Estimates, from a fitted model

Columns: ML-estimated static dielectric constant; ML-estimated total thermal conductivity [W/mK]; ML-estimated high-frequency dielectric constant
NaTbN$_{4}$O$_{12}$: 5.7, 1.47, 2.5
ZnCu3Ti4O12: 109, 3.06, 6.1
Sr$_{5}$Ta$_{3.8}$Nb$_{0.2}$O$_{15}$: 34.9, 1.62, 4.1
TiAs$_{2}$Se$_{6}$: 31.0, 1.14, 12
Na$_{0.6958}$Li$_{0.0142}$CoO$_{2}$: 9.9, 6.3, 5.0
BiAl(GdO3)2: 30.0, 1.75, 4.7
Fe1.2Ba2.8As5O13: 9.7, 1.73, 3.4
Ca$_{0.65}$Sr$_{0.35}$MnO$_{3}$: 36.6, 2.44, 7.0